Estimated by a model fitted to DFT

3C-SiC, substitutional Ni on the C sublattice diffusing with a C vacancy in the 0 charge state / estimated HSE06 / long-range migration barrier 5.1 eV
zinc-blende GaSb, B_int(0) / surrogate r2SCAN / diffusion barrier 0.66 eV